Estimates, from a fitted model

For each compound: ML-estimated fundamental gap [eV]; ML-estimated melting point [K]
Al0.68Mg0.55As0.45Te0.32, 1.59 1400
Bi2CsS6V, 1.13 1000
Tc0.9Ge0.1Br4, 1.36 550
AgIn0.94Ga0.06S2, 1.96 1200
CuLaP2Se6, 1.95 1100
Ba0.1Ca0.9TiO3, 3.33 2100
ZnO0.8S0.2, 2.90 1900
Zn0.93Na0.07O, 3.18 1900
AlOP14, 1.60 890
N4WZn3, 2.73 1700
EuTe2Tl, 0.76 1300
Mn0.75Ru0.25O2, 0.57 1700
ordered Hf0.5Ti0.5Se2, 0.31 1500
Ge2NiOPb2S6 (space group P-421m), 1.90 1100
Cl3Gd3Nb2O10Sn, 3.60 1700
HfS0.25Se1.75, 1.18 1600
CaGdNaTe3, 2.26 1500
Al2SiS5, 4.11 1300
KI0.9Ir0.1, 3.48 880
C12CoI2N4, 3.19 790
Cu2CdSnS2O0.2Se1.8, 1.18 1100
CsMg0.39W1.61O6, 3.62 1300
In2SnTe, 0.18 640
GaNS4, 2.83 700
AgAsHgS4, 2.00 750
Ce7.94Nd0.06Sb2S15, 1.93 1700
Ag5Ba2Se6Y, 1.55 1400
Co3Sn0.92In1.08S2, 0.33 1300
Nd0.92Pr0.08ZnSbO, 1.02 1700
Ag2MnSe4Sn, 1.28 1000
K0.12Li1.88Ti3Bi4O12, 3.26 1300
GaNaO7P2, 6.57 1300